Surrogate-model predictions

Q: What does ML-r²SCAN+rVV10 give for orthorhombic Fe₃C(010) deposited on tetragonal Cu₂ZnGeSe₄(101) (remark: this method failed a lab check: work of separation)?
A: The work of separation is 2.76 J/m².

Task: estimate the ML-r²SCAN+rVV10 result for monoclinic Pd₇Se₂(100) deposited on cubic SrMnO₃(111) (remark: this method failed a lab check: work of separation).
Answer: work of separation 1.77 J/m²

Q: What does ML-r²SCAN+rVV10 give for orthorhombic HfSi(210) deposited on cubic TiW(100) [bcc (100)]?
A: The work of separation is 3.28 J/m².

Q: What does ML-r²SCAN+rVV10 give for trigonal Rb₂PtC₂(101̄0) deposited on layered antiperovskite Na₄OI₂(001)?
A: The work of separation is 0.13 J/m².

Q: What does ML-r²SCAN+rVV10 give for cubic Si(100) deposited on cubic RbI(100)?
A: The work of separation is 0.34 J/m².

Q: What does ML-r²SCAN+rVV10 give for Fd-3m NdPt2(111) on I4/mcm Mo5Si3(110)?
A: The work of separation is 3.52 J/m².

Task: estimate the ML-r²SCAN+rVV10 result for hexagonal TaSi₂(101̄0) deposited on tetragonal Nb₃B₂(100).
Answer: work of separation 4.9 J/m²

Task: estimate the ML-r²SCAN+rVV10 result for cubic YIr₂(110) deposited on trigonal Mg₃Nb₆O₁₁(112̄0) (remark: this method failed a lab check: work of separation).
Answer: work of separation 2.26 J/m²

Q: What does ML-r²SCAN+rVV10 give for I4/mmm TiAl3(101) on F-43m CdSe(110) (remark: this method failed a lab check: work of separation)?
A: The work of separation is 1.74 J/m².

Task: estimate the ML-r²SCAN+rVV10 result for cubic ZrC(100) deposited on cubic ScSb(100).
Answer: work of separation 1.06 J/m²

Q: What does ML-r²SCAN+rVV10 give for orthorhombic Fe₃Al₂Si₄(001) deposited on orthorhombic CuSbS₂(001) (remark: this method failed a lab check: work of separation)?
A: The work of separation is 1.92 J/m².

Task: estimate the ML-r²SCAN+rVV10 result for P42/mnm IrO2(101) on Fd-3m LiGa(111).
Answer: work of separation 2.63 J/m²